Estimates for ideal, clean interfaces

ZrSi(111)–Ba(110) interface
functional: ML-estimated r2SCAN+rVV10
remark: this method has passed no lab check, and failed one on pairs that react
interfacial cleavage energy: 1.53 J/m²

MgAl$_{2}$O$_{4}$(100)/Ba$_{2}$CaWO$_{6}$(110) interface
functional: ML-estimated r2SCAN+rVV10
work of separation (WoS): 2.43 J/m²

MoB$_{2}$(01-12)/Ir(100) interface
functional: ML-estimated r2SCAN+rVV10
work of separation (WoS): 5.03 J/m²

VB(101)–Cr(110) interface
functional: ML-estimated r2SCAN+rVV10
remark: this method has passed no lab check, and failed one on pairs that react
interfacial cleavage energy: 4.41 J/m²

SrP(10-10)/AlInAs$_{2}$(112) [zincblende (110)] interface
functional: ML-estimated r2SCAN+rVV10
work of separation (WoS): 1.13 J/m²

LiPd(10-11)/PrPt$_{2}$(110) interface
functional: ML-estimated r2SCAN+rVV10
work of separation (WoS): 2.55 J/m²

YB$_{2}$(10-11)/HoHg(100) interface
functional: ML-estimated r2SCAN+rVV10
work of separation (WoS): 2.53 J/m²

YAg(100)/CaTe(100) interface
functional: ML-estimated r2SCAN+rVV10
remark: this method failed a lab check: work of separation
work of separation (WoS): 1 J/m²

Co$_{2}$FeSi(110)/Pd$_{7}$Se$_{4}$(100) interface
functional: ML-estimated r2SCAN+rVV10
work of separation (WoS): 2.79 J/m²

BaNb$_{4}$O$_{6}$(100)/BaNb$_{7}$O$_{9}$(001) interface
functional: ML-estimated r2SCAN+rVV10
work of separation (WoS): 3.22 J/m²

TaN(11-20) [P-62m]/CrO$_{2}$(100) interface
functional: ML-estimated r2SCAN+rVV10
work of separation (WoS): 2.25 J/m²

Al-terminated Ti$_{2}$AlC(0001)–La(001) interface
functional: ML-estimated r2SCAN+rVV10
remark: this method has passed no lab check, and failed one on pairs that react
interfacial cleavage energy: 1.95 J/m²